Properties predicted by machine learning for possibly hypothetical materials (not simulated directly)

When monolayer ZrS3 on Os(10-10) is calculated with ML-r²SCAN+rVV10 with HSE06 band edges (remark: this method failed a lab check), the Schottky barrier height for electrons is 0.19 eV.

When 1L-HfS₂ on a Nb(100) electrode is calculated with ML-r²SCAN+rVV10 with HSE06 band edges (remark: this method failed a lab check), the Schottky barrier height for electrons is 0.52 eV.